Surrogate-model predictions for materials that may not exist.

Calculations on RhSi₂Zr (space group P4/nmm, tetragonal) with ML-r2SCAN yield a quasi-static Q_LSPR (−ε_1/ε_2) at 633 nm of 0.02. Calculations on BaZnTeSe (space group R3m) with ML-r²SCAN+rVV10 yield a F_vib including zero-point energy at 50 K of 18.4 meV/atom.